{"formula": "CsSnBi", "sg": "P63mc", "case": "Bi on Cs's site", "xc": "ML-r2SCAN with HSE06 band edges", "remark": "further charges may be stable", "E(0/-1) - E_VBM [eV]": 0.42}
{"formula": "SrMg2As2", "sg": "P-3m1", "case": "Li on Sr's site", "xc": "ML-DD-RSH-CAM", "remark": "further charges may be stable", "E(0/-1) - E_VBM [eV]": 0.05}
{"formula": "Rb2TeO3", "sg": "#147", "case": "oxygen self-interstitial (O_i)", "xc": "ML-DD-RSH-CAM", "remark": "further charges may be stable", "E(0/-1) - E_VBM [eV]": 4.27}
{"formula": "ordered GeSe0.875S0.125", "sg": "#2", "case": "nitrogen atom occupying a selenium lattice site (N_Se)", "xc": "ML-r2SCAN+rVV10 with HSE06 band edges", "remark": "further charges may be stable", "E(0/-1) - E_VBM [eV]": 0.12}
{"formula": "SiSeS", "sg": "#14", "case": "nitrogen atom occupying a selenium lattice site (N_Se)", "xc": "ML-r2SCAN+rVV10 with HSE06 band edges", "remark": "further charges may be stable", "E(0/-1) - E_VBM [eV]": 1.01}
{"formula": "Bi2Te2Se", "sg": "#166", "case": "selenium-on-bismuth antisite defect (Se_Bi)", "xc": "ML-HSE06", "remark": "further charges may be stable", "E(0/-1) - E_VBM [eV]": 0.44}
{"formula": "Zn2SnS4", "sg": "#82", "case": "aluminum atom occupying a tin lattice site (Al_Sn)", "xc": "ML-r2SCAN+rVV10 with HSE06 band edges", "remark": "further charges may be stable", "E(0/-1) - E_VBM [eV]": 0.46}
{"formula": "K3Mo2O8", "sg": "#15", "case": "palladium atom occupying a potassium lattice site (Pd_K)", "xc": "ML-HSE06", "remark": "further charges may be stable", "E(0/-1) - E_VBM [eV]": 3.04}
{"formula": "MgSiAs2", "sg": "#122", "case": "arsenic self-interstitial (As_i)", "xc": "ML-r2SCAN with HSE06 band edges", "remark": "further charges may be stable", "E(0/-1) - E_VBM [eV]": 1.09}
{"formula": "CaYCuTeSe2", "sg": "#63", "case": "palladium atom occupying a calcium lattice site (Pd_Ca)", "xc": "ML-r2SCAN+rVV10 with HSE06 band edges", "remark": "further charges may be stable", "E(0/-1) - E_VBM [eV]": 0.37}
{"formula": "CdTe", "sg": "#181", "case": "manganese atom occupying a cadmium lattice site (Mn_Cd)", "xc": "ML-r2SCAN+rVV10 with HSE06 band edges", "remark": "further charges may be stable", "E(0/-1) - E_VBM [eV]": 1.25}
{"formula": "BaSiN2", "sg": "#61", "case": "silicon-on-nitrogen antisite defect (Si_N)", "xc": "ML-r2SCAN with HSE06 band edges", "remark": "further charges may be stable", "E(0/-1) - E_VBM [eV]": 2.01}
{"formula": "MoN2", "sg": "P63/mmc", "case": "Cu on N's site", "xc": "ML-r2SCAN with HSE06 band edges", "remark": "further charges may be stable", "E(0/-1) - E_VBM [eV]": 0.45}
{"formula": "CaGa2Se4", "sg": "#70", "case": "iodine atom occupying a selenium lattice site (I_Se)", "xc": "ML-r2SCAN with HSE06 band edges", "remark": "further charges may be stable", "E(0/-1) - E_VBM [eV]": 2.50}
{"formula": "TaO3", "sg": "#2", "case": "arsenic atom occupying an oxygen lattice site (As_O)", "xc": "ML-r2SCAN+rVV10 with HSE06 band edges", "remark": "further charges may be stable", "E(0/-1) - E_VBM [eV]": 2.69}
{"formula": "Ag2GeO3", "sg": "P212121", "case": "Ag vacancy", "xc": "ML-r2SCAN with HSE06 band edges", "remark": "further charges may be stable", "E(0/-1) - E_VBM [eV]": 0.42}
{"formula": "K2Cu4O3", "sg": "#12", "case": "vacant copper site (Va_Cu)", "xc": "ML-HSE06", "remark": "further charges may be stable", "E(0/-1) - E_VBM [eV]": 0.36}
{"formula": "Sr9Ge4B12O35", "sg": "#38", "case": "chlorine atom occupying an oxygen lattice site (Cl_O)", "xc": "ML-r2SCAN with HSE06 band edges", "remark": "further charges may be stable", "E(0/-1) - E_VBM [eV]": 4.09}
{"formula": "ordered Hf0.875Zr0.125O2", "sg": "#1", "case": "vacant zirconium site (Va_Zr)", "xc": "ML-HSE06", "remark": "further charges may be stable", "E(0/-1) - E_VBM [eV]": 1.56}
{"formula": "CaAl2Te4", "sg": "#125", "case": "manganese atom occupying an aluminum lattice site (Mn_Al)", "xc": "ML-HSE06", "remark": "further charges may be stable", "E(0/-1) - E_VBM [eV]": 0.30}
{"formula": "Zr3Sc2Ag3BiS12", "sg": "P-1", "case": "S on Ag's site", "xc": "ML-HSE06", "remark": "further charges may be stable", "E(0/-1) - E_VBM [eV]": 0.71}
{"formula": "CdAs2", "sg": "#161", "case": "carbon atom occupying an arsenic lattice site (C_As)", "xc": "ML-r2SCAN with HSE06 band edges", "remark": "further charges may be stable", "E(0/-1) - E_VBM [eV]": 0.10}
{"formula": "Ca3BiP", "sg": "P4/mbm", "case": "P vacancy", "xc": "ML-DD-RSH-CAM", "remark": "further charges may be stable", "E(0/-1) - E_VBM [eV]": 1.26}
{"formula": "ordered AgIn0.5Al0.5O2", "sg": "#164", "case": "carbon atom occupying an oxygen lattice site (C_O)", "xc": "ML-DD-RSH-CAM", "remark": "further charges may be stable", "E(0/-1) - E_VBM [eV]": 2.31}